Surrogate-model predictions

Q: What does estimated HSE06 give for Zr interstitial in the +4 charge state in diamond?
A: The kinetic barrier to long-range diffusion is 2.78 eV.